{"compound": "Y3Ca2Sb3", "space_group": "#193", "method": "ML-r²SCAN+rVV10", "elastic modulus c12 [GPa]": 41}
{"compound": "SrCa3La6Sc2Mn3", "space_group": "#6", "method": "ML-r2SCAN", "elastic modulus c12 [GPa]": 15}
{"compound": "Ca3Cr2Si3O12", "space_group": "Ia-3d", "method": "ML-r²SCAN+U", "elastic modulus c12 [GPa]": 96}
{"compound": "Ir4Si3", "space_group": "#62", "method": "ML-r2SCAN", "elastic modulus c12 [GPa]": 195}
{"compound": "Ca2IrNiSn4", "space_group": "Amm2", "method": "ML-r2SCAN", "elastic modulus c12 [GPa]": 77}
{"compound": "Ag2PdF4", "space_group": "#14", "method": "ML-r2SCAN", "elastic modulus c12 [GPa]": 51}
{"compound": "ZnNi3Sb3Au9", "space_group": "#123", "method": "ML-r2SCAN", "elastic modulus c12 [GPa]": 107}
{"compound": "Si6H4GeN5", "space_group": "#2", "method": "ML-r²SCAN+rVV10", "elastic modulus c12 [GPa]": 31}
{"compound": "TaW2B4", "space_group": "Immm", "method": "ML-r2SCAN", "elastic modulus c12 [GPa]": 215}
{"compound": "Sr3SiS2Cl6", "space_group": "C2", "method": "ML-r²SCAN+U", "elastic modulus c12 [GPa]": 21}
{"compound": "SrLa14Nb", "space_group": "#123", "method": "ML-r2SCAN", "elastic modulus c12 [GPa]": 15}
{"compound": "Sc6CuZn2", "space_group": "#65", "method": "ML-r2SCAN", "elastic modulus c12 [GPa]": 47}
{"compound": "BiCdTe2Br", "space_group": "Pnma", "method": "ML-r²SCAN+rVV10", "elastic modulus c12 [GPa]": 21}
{"compound": "C18H18Br2O10", "space_group": "P-1", "method": "ML-r²SCAN+rVV10", "elastic modulus c12 [GPa]": 10}
{"compound": "Zn3O2(CO3)", "space_group": "C2", "method": "ML-r2SCAN", "elastic modulus c12 [GPa]": 90}
{"compound": "Sr2Mg5Sn14Os5", "space_group": "#2", "method": "ML-r2SCAN", "elastic modulus c12 [GPa]": 48}
{"compound": "Rb(H2SO4)(HSO4)", "space_group": "P21/c", "method": "ML-r2SCAN", "elastic modulus c12 [GPa]": 11}
{"compound": "La3Mg3Cu8", "space_group": "#71", "method": "ML-r2SCAN", "elastic modulus c12 [GPa]": 54}
{"compound": "SrMg4Bi3", "space_group": "P4/mmm", "method": "ML-r2SCAN", "elastic modulus c12 [GPa]": 24}
{"compound": "W2FeN", "space_group": "#194", "method": "ML-r2SCAN", "elastic modulus c12 [GPa]": 206}
{"compound": "Cu5Si3O", "space_group": "P63/mcm", "method": "ML-r2SCAN", "elastic modulus c12 [GPa]": 126}
{"compound": "Ca8NbPt2Au8", "space_group": "#215", "method": "ML-r2SCAN", "elastic modulus c12 [GPa]": 52}
{"compound": "Y4GeBiS2", "space_group": "#10", "method": "ML-r²SCAN+rVV10", "elastic modulus c12 [GPa]": 39}
{"compound": "Zr3Ni6Sc2", "space_group": "#229", "method": "ML-r2SCAN", "elastic modulus c12 [GPa]": 101}
{"compound": "BiNiNbO6", "space_group": "#102", "method": "ML-r²SCAN+U", "elastic modulus c12 [GPa]": 155}
{"compound": "NiIn2Al3", "space_group": "#65", "method": "ML-r2SCAN", "elastic modulus c12 [GPa]": 48}
{"compound": "LiWMoAl2B2", "space_group": "#63", "method": "ML-r2SCAN", "elastic modulus c12 [GPa]": 100}
{"compound": "LaTiW", "space_group": "Imma", "method": "ML-r2SCAN", "elastic modulus c12 [GPa]": 74}
{"compound": "Sn4MgSb3", "space_group": "#221", "method": "ML-r²SCAN+rVV10", "elastic modulus c12 [GPa]": 35}
{"compound": "Pa18Ta3C3N8", "space_group": "P-31m", "method": "ML-r2SCAN", "elastic modulus c12 [GPa]": 109}
{"compound": "MgPt3Al5", "space_group": "#44", "method": "ML-r2SCAN", "elastic modulus c12 [GPa]": 106}
{"compound": "La2AlIn8Ga3Ni6", "space_group": "#99", "method": "ML-r2SCAN", "elastic modulus c12 [GPa]": 55}